Estimated by a model fitted to DFT

According to surrogate r²SCAN+rVV10, Na(110) on top of ZrO2(001) (baddeleyite type) (remark: this method failed a lab check: a work of adhesion's change between two substrates) has an interfacial work of separation of 0.8 J/m2.
At the surrogate r²SCAN+rVV10 level, a film of orthorhombic Ca2Si(001) on cubic KMgF3(100) shows an interfacial work of separation of 0.8 J/m2.